Task: estimate the ML-r²SCAN with HSE06 band edges result for interstitial H in AgHg2AlS4 in I-42m (in the growth that favours it most) (remark: further charges may be stable).
Answer: formation energy E_f of the defect with charge 0 for a Fermi level at the top of the valence band 1.41 eV

Task: estimate the ML-r²SCAN+rVV10 result for Pa2Fe4Ni3Te5S4 in Cm (remark: probably metallic, and in good metals electrons carry most of the heat).
Answer: minimum phonon thermal conductivity 0.521 W/m-K

Task: estimate the ML-HSE06+SOC result for Si0.40625Ge0.59375/Si0.9375Sn0.0625 on Si0.875Ge0.125(001).
Answer: predicted band gap of Si0.9375Sn0.0625 0.90 eV

Q: What does ML-r²SCAN with HSE06's shift give for amorphous Hf85C15 oxynitride with 33% N (remark: a learned potential made the glass; this method failed a lab check)?
A: The real part of the refractive index at 633 nm is 2.307.